compound  symmetry  functional  remark  estimated band-gap energy [eV]
KNa4Zr3Pb2O10  Cm  ML-HSE  -  0.14
Sm3FeO6  Cm  ML-DD-RSH-CAM with spin-orbit coupling  4f levels left out  5.38
triclinic YSiSe<sub>2</sub>  P-1  an ML model of an optimally tuned hybrid with spin-orbit coupling  -  1.28
orthorhombic Ca<sub>8</sub>In<sub>2</sub>Si  Immm  ML-HSE  -  0.00
rhombohedral Ti<sub>3</sub>Si<sub>2</sub>GeO<sub>12</sub>  R-3c  ML-HSE  -  4.30
rhombohedral TlPuCl<sub>6</sub>  R-3  ML-HSE  -  1.71
Tl6Ti2O6S  P21/m  ML-DD-RSH-CAM with spin-orbit coupling  -  2.42
monoclinic Ba<sub>6</sub>IrSe<sub>2</sub>I<sub>3</sub>  C2/m  ML-HSE  -  0.00
triclinic Se<sub>12</sub>H<sub>24</sub>CdCl<sub>6</sub>N<sub>4</sub>O<sub>2</sub>  P-1  ML-HSE  -  2.72
triclinic (S<sub>2</sub>)Cs<sub>16</sub>S<sub>32</sub>F<sub>30</sub>  P1  ML-HSE  -  1.98
triclinic Cs<sub>4</sub>PbO<sub>4</sub>  P-1  ML-HSE  -  3.26
KCoMn2O6  P-1  ML-HSE  -  3.40
tetragonal LiScTiO<sub>4</sub>  P4<sub>1</sub>22  ML-HSE  -  5.14
monoclinic SbO(CF<sub>4</sub>)  P2<sub>1</sub>  ML-HSE  -  5.18
tetragonal PbKGaSe<sub>4</sub>  I-4  ML-HSE  -  1.74
rhombohedral TaFeCo<sub>10</sub>Mo<sub>2</sub>  R-3  ML-HSE  -  0.00